Estimates, from a fitted model

# ML-estimated high-frequency dielectric constant; ML-estimated shear modulus [GPa]
PSb: 23.7 28
Pb1.83Mg0.9Nb1.1O6.39: 5.5 59
Y6N5: 8.5 100
Na0.96Cs0.04Cl: 2.33 14
Sr0.95Ca0.05O: 3.46 58
SeF4: 2.45 7.0
Hg0.9Cd0.1Te: 13.2 14
Al2InAg4HgAs5: 15.4 25
K2NiS2: 3.97 13
ScI3: 4.79 9
KCdAs: 9.3 19
Tb2Ti2S7: 10.6 41
Hf0.7Y0.3O1.9: 4.24 100
K6NiS4: 3.41 10
CsZnF3: 2.22 23
LaTlSeO6: 3.87 43
VInS2O8: 3.20 19
SnP1.5Nb0.5S6: 6.8 13
Rb8TiAs4: 6.0 7.2
CsDy2Ag3S5: 6.0 25
Sc2Ga6P2Se17: 6.8 17
CaNd2Al4O10: 3.59 100
Fe0.6Cu0.4Cr2S4: 11.7 40
Tl2XeF4: 3.14 9